# Surrogate-model predictions for possibly hypothetical materials

| formula | space group | case | theory | result |
|---|---|---|---|---|
| Cd2GeAs2 | P21/c | (010) surface, from the bulk band edges | ML-r²SCAN+rVV10 | E_vac − E_VBM 4.67 eV |
| Ta₆Al₆BAu₂C₂ (010) | #8 | - | ML-RPBE | N adsorption energy (RPBE) -1.65 eV |